Machine-learning estimates, not calculations

We ran ML-r2SCAN+rVV10 on the YPd$_{3}$(111)/SnO$_{2}$(101) interface (remark: this method failed a lab check: work of separation) and found that its work of interfacial separation is 2.31 J m⁻².